Predictions of a model fitted to DFT.

Calculations on ZrCu2Si2 (I4/mmm) with ML-r2SCAN meta-GGA yield an intensity reflection coefficient at 550 nm of 51.7 %.
Calculations on Rh3Ga (P21/m) with ML-r2SCAN meta-GGA yield an intensity reflection coefficient at 550 nm of 67.3 %.
Calculations on SnMg2Rh4Al (R-3m) with ML-r2SCAN meta-GGA yield an intensity reflection coefficient at 550 nm of 52.6 %.
Calculations on Pd3Pb2As (P4_122) with ML-r2SCAN meta-GGA yield an intensity reflection coefficient at 550 nm of 59.1 %.
Calculations on Sc2NiIr2Zn (Ibam) with ML-r2SCAN meta-GGA yield an intensity reflection coefficient at 550 nm of 58.2 %.
Calculations on Ti6AgSn2 (P-62m) with ML-r2SCAN meta-GGA yield an intensity reflection coefficient at 550 nm of 49.2 %.
With ML-r2SCAN meta-GGA, we obtain for LaMnIn6 (I4/mmm) an intensity reflection coefficient at 550 nm of 65.9 %.
With ML-r2SCAN meta-GGA, we obtain for HfTiPt4Zn2 (P4/mmm) an intensity reflection coefficient at 550 nm of 51.3 %.
Calculations on Sr8IrPdPt2 (Cmmm) with ML-r2SCAN meta-GGA yield an intensity reflection coefficient at 550 nm of 54.0 %.
With ML-r2SCAN meta-GGA, we obtain for MoWC (P3m1) an intensity reflection coefficient at 550 nm of 53.9 %.
With ML-r2SCAN meta-GGA, we obtain for Sc4Zr2AuZn (R-3m) an intensity reflection coefficient at 550 nm of 53.6 %.
With ML-r2SCAN meta-GGA, we obtain for Ti2VCuN (I4/mmm) an intensity reflection coefficient at 550 nm of 53.2 %.
Calculations on Mg2Ni2Si (Fdd2) with ML-r2SCAN meta-GGA yield an intensity reflection coefficient at 550 nm of 53.7 %.
Calculations on Ni2NbAs (Fm-3m) with ML-r2SCAN meta-GGA yield an intensity reflection coefficient at 550 nm of 50.1 %.
With ML-r2SCAN meta-GGA, we obtain for TaSnAs (P4/nmm) an intensity reflection coefficient at 550 nm of 50.7 %.
With ML-r2SCAN meta-GGA, we obtain for La2Zn2AgAu (Immm) an intensity reflection coefficient at 550 nm of 63.7 %.
With ML-r2SCAN meta-GGA, we obtain for La4Mg3Cu (Pmmm) an intensity reflection coefficient at 550 nm of 59.0 %.
Calculations on Ca3Pt5Si (Imma) with ML-r2SCAN meta-GGA yield an intensity reflection coefficient at 550 nm of 54.1 %.
With ML-r2SCAN meta-GGA, we obtain for BaMg2AgZn (I4mm) an intensity reflection coefficient at 550 nm of 71.7 %.
Calculations on La2RhPd4Sn2 (I4/mmm) with ML-r2SCAN meta-GGA yield an intensity reflection coefficient at 550 nm of 47.9 %.
With ML-r2SCAN meta-GGA, we obtain for Y4Sb3As (Cmmm) an intensity reflection coefficient at 550 nm of 37.0 %.
Calculations on Ag12GaAl3 (P4/mmm) with ML-r2SCAN meta-GGA yield an intensity reflection coefficient at 550 nm of 75.4 %.
Calculations on Ag4MgAl3 (I4/mmm) with ML-r2SCAN meta-GGA yield an intensity reflection coefficient at 550 nm of 73.4 %.
Calculations on RuIrZnSn (F-43m) with ML-r2SCAN meta-GGA yield an intensity reflection coefficient at 550 nm of 47.0 %.